Formula; Space group; Case; Functional; Remark; Result
BaO(100) [Fm-3m] contacted by MgPd(110) [Pm-3m]; -; -; ML-r²SCAN+rVV10 with HSE06 band edges; this method failed a lab check; n-type SBH 0.65 eV
tetragonal NiPt5Sb (111); P4/mmm, #123; -; ML-RPBE; -; energy of carbon adsorption with the revised Perdew–Burke–Ernzerhof (RPBE) functional 1.98 eV
monoclinic CuZn(SeO3)2; P21/c, #14; Cu/Zn site exchange, charge: 0; ML-DFT-r2SCAN; -; antisite pair formation energy (nearby sites) 0.44 eV
CuZn(110) on SnO(001) (litharge structure); -; -; ML-r²SCAN+rVV10; this method failed a lab check; interfacial work of separation 0.92 J/m2
tetragonal Zr2Mo (001); I4/mmm, #139; -; ML-DFT-r2SCAN; -; E_vac − E_F 3.28 eV
rhombohedral SrCa2Cu9; R-3m, #166; -; ML-DFT-r2SCAN; -; bulk modulus B 81 GPa
β-(AlxGa1−x)2O3 (x = 0.375)/β-AlxIn1−xGaO3 (x = 0.5) heterojunction (substrate: β-Ga2O3(−201)); -; -; an ML model of a dielectric-dependent hybrid + spin-orbit coupling; this method failed a lab check; band offset VBM(β-Al0.75Ga1.25O3) − VBM(β-Al0.5In0.5GaO3) -0.51 eV
orthorhombic ordered Sn0.75Ge0.25O2; Immm, #71; N incorporated on the O sublattice; ML-r²SCAN with HSE06 band edges; further charges may be stable; (+/0) thermodynamic transition level above the valence band edge 0.37 eV
tetragonal Sr2YNbN4; P-421c, #114; -; ML-DFT-r2SCAN; -; estimated electronic band gap 2.10 eV
a-Fe57Co34P9; -; -; ML-DFT-r2SCAN; "a learned potential made the glass; the modulus is about 15% above a fully relaxed glass's"; E-modulus 153 GPa
Y2SnS5; Pbam; -; ML-DFT-r2SCAN; -; ε_s 19.4
monoclinic Cu2CdSnSe2S2; C2, #5; Li incorporated on the Cd sublattice; ML-r²SCAN with HSE06 band edges; further charges may be stable; (+/0) thermodynamic transition level above the valence band edge 0.02 eV